Estimates for ideal, clean interfaces

ZrC(100)/Gd2BiO2(103) interface
functional: estimated r2SCAN+rVV10
W_sep: 1.57 J/m^2

ThRh3(110)/orthorhombic CaSnO3(100) interface
functional: estimated r2SCAN+rVV10
remark: this method failed a lab check: work of separation
W_sep: 2.78 J/m^2

Fm-3m BaTe(100) on P63mc ZnO(10-10)
functional: estimated r2SCAN+rVV10
W_sep: 1.38 J/m^2

Tc(10-10)/ZrMo2(110) interface
functional: estimated r2SCAN+rVV10
W_sep: 4.95 J/m^2

Ho(0001)/NdGa2(0001) interface
functional: estimated r2SCAN+rVV10
W_sep: 2.85 J/m^2

Pn-3m Ag2O(110) on C2/m MgV2O6(001)
functional: estimated r2SCAN+rVV10
W_sep: 0.87 J/m^2

R-3m Bi4Te3(10-14) on R-3c MgCO3(10-14)
functional: estimated r2SCAN+rVV10
W_sep: 0.3 J/m^2

Ir3Si(001)/Ti6Ge5(010) interface
functional: estimated r2SCAN+rVV10
W_sep: 4.73 J/m^2

hexagonal C(0001)/Ti3Se4(10-10) interface
functional: estimated r2SCAN+rVV10
W_sep: 0.85 J/m^2

Na2HgO2(001)/BPO4(100) interface
functional: estimated r2SCAN+rVV10
W_sep: 0.3 J/m^2

Ta(110)/Ge3N4(10-10) interface
functional: estimated r2SCAN+rVV10
remark: this method failed a lab check: work of separation
W_sep: 4.31 J/m^2

Ta(110)/Y6WO12(01-12) interface
functional: estimated r2SCAN+rVV10
remark: this method failed a lab check: work of separation
W_sep: 1.97 J/m^2

Rh(111)/CaPtO3(001) interface
functional: estimated r2SCAN+rVV10
remark: this method failed a lab check: work of separation
W_sep: 1.67 J/m^2

Sn(100)/BaZnOS(010) interface
functional: estimated r2SCAN+rVV10
remark: this method failed a lab check: work of separation
W_sep: 0.47 J/m^2

I4/mmm In(101) on I4/mmm Gd2BiO2(101)
functional: estimated r2SCAN+rVV10
W_sep: 0.79 J/m^2

V3Sb(100)/AcH2(111) interface
functional: estimated r2SCAN+rVV10
W_sep: 1.82 J/m^2